Estimated by a model fitted to DFT

| Formula | Space group | System | Theory | Remark | Result |
|---|---|---|---|---|---|
| rutile SnO2 | P42/mnm | nearest-neighbour configuration of the O vacancy and a single La atom replacing Sn | ML-predicted HSE06 | - | binding energy (Fermi level at the valence band's top) 0.56 eV |
| wurtzite BeO | - | first-neighbour pair formed by the Fe_Be substitutional defect and one Li atom in place of a host Be atom | estimated HSE06 | shallow levels aren't counted | -1/-2 level below the conduction band minimum 1.37 eV |
| TiO2 | P42/mnm | Mo substituting Ti and migrating via a Ti vacancy with charge -2, rutile | surrogate HSE06 | - | hopping barrier for long-range diffusion 2.27 eV |
| zinc-blende GaAs | - | interstitial Ni next to one La atom in place of a host Ga atom | ML-predicted HSE06 | shallow levels aren't counted | +2/+1 ionization level above the VBM 0.04 eV |
| C | - | Be on interstitial sites [0], diamond-cubic | surrogate r2SCAN | - | rate-limiting migration barrier 1.33 eV |
| 3C-SiC | - | Co_i-Li_i pair | surrogate HSE06 | - | neutral-state association energy -0.27 eV |
| sphalerite-type CdTe | - | F atom occupying a Te site paired with an In atom occupying a Cd site | surrogate HSE06 | shallow levels aren't counted | ε(+2/0) referenced to the valence band edge 1 eV |
| zinc-blende SiGe | - | O on Si's site next to interstitial Li, an ordered alloy | surrogate HSE06 | - | binding energy at E_F = the valence band's top 0.12 eV |
| monoclinic HfO2 | - | complex of B on the Hf site and a Sn atom occupying a Hf site | estimated HSE06 | shallow levels aren't counted | 0/-1 charge-state transition energy above the VBM 0.99 eV |
| α-Al2O3 | - | Zn at a site normally held by Al in the first coordination shell of the O interstitial | ML-estimated HSE06 | - | binding energy (positive if they attract) (Zn_Al(-1) + O_i(-2) → Zn_Al–O_i(-3)) -0.52 eV |
| α-quartz SiO2 | - | C_Si-Li_Si pair | ML-predicted HSE06 | shallow levels aren't counted | transition level above valence band (-1/-2) 3.74 eV |
| hexagonal La2O3 | - | Nb_La substitution paired with a Co_i interstitial | ML-estimated HSE06 | - | binding energy of the pair in charge state -2 0.9 eV |